Estimated by a model fitted to DFT

ScSb(100) on a PbClF(001) substrate by ML-predicted r2SCAN+rVV10 (remark: this method failed a lab check: work of separation) => work per unit area to separate the interface into two free surfaces 0.8 J m⁻²
Sr4As2O(110) on a Rb2Se3(110) substrate by ML-predicted r2SCAN+rVV10 => work per unit area to separate the interface into two free surfaces 0.6 J m⁻²
AlB2(0001) on a Li2Te(111) substrate by ML-predicted r2SCAN+rVV10 (remark: this method failed a lab check: work of separation) => work per unit area to separate the interface into two free surfaces 0.5 J m⁻²
FeP2(101) on a Ba2SnO4(001) substrate by ML-predicted r2SCAN+rVV10 => work per unit area to separate the interface into two free surfaces 0.9 J m⁻²
Ra(100) on a ZrSi2(001) substrate by ML-predicted r2SCAN+rVV10 => work per unit area to separate the interface into two free surfaces 1.1 J m⁻²
V5Si3(101) on a trigonal SiO2(10-10) substrate by ML-predicted r2SCAN+rVV10 (remark: this method failed a lab check: work of separation) => work per unit area to separate the interface into two free surfaces 3.2 J m⁻²
Fm-3m Ag(110) on C2/m AlWO4(20-1) by ML-predicted r2SCAN+rVV10 (remark: this method failed a lab check: work of separation) => work per unit area to separate the interface into two free surfaces 0.9 J m⁻²
NaScO2(0001) on a SrCN2(11-20) substrate by ML-predicted r2SCAN+rVV10 => work per unit area to separate the interface into two free surfaces 0.8 J m⁻²